# Surrogate-model predictions for possibly hypothetical materials

Formula; Space group; System; Theory; Remark; Result
(100) CaO8P2Ti surface; C2/c; -; ML-r2SCAN; -; ionization potential 5.64 eV
HgCd4S5; I-4m2; Cd vacancy, in the growth that favours it most; ML-r2SCAN+rVV10 with HSE06 band edges; further charges may be stable; formation energy with Fermi level in mid gap 2.04 eV
AlLiPtZr; P1; -; ML-r2SCAN+rVV10; -; hole mass 1.18 m_e
bilayer MnS2; -; -; ML-r2SCAN+rVV10; this method failed a lab check; work of separation 0.301 J/m²